# Neural-network predictions for materials that may not exist (not simulated directly)

ML-r²SCAN predicts that Tl3Al13S21 (space group Cm) has a vibrational contribution to the free energy at 50 K of 48.0 meV/atom.
ML-r²SCAN+rVV10 gives Al2S2Se (space group Imm2) a vibrational contribution to the free energy at 50 K of 48.8 meV/atom.